Machine-learning estimates, not calculations

Formula & Method & Remark & W_sep [J m⁻²] \\
\hline
Ag(001) deposited on TaB(101) & estimated r2SCAN+rVV10 & this method has passed no lab check, and failed one on pairs that react & 2.33 \\
tetragonal BaMoO₄(001) on a tetragonal InGaAs₂(001) [zincblende (100)] substrate & estimated r2SCAN+rVV10 & - & 0.74 \\
orthorhombic CoGe₂(110) on a tetragonal ZnCN₂(110) substrate & estimated r2SCAN+rVV10 & this method failed a lab check: work of separation & 0.84 \\
face-centered cubic Au(100) on a hexagonal K₃Bi(10-10) substrate & estimated r2SCAN+rVV10 & this method failed a lab check: work of separation & 1.07 \\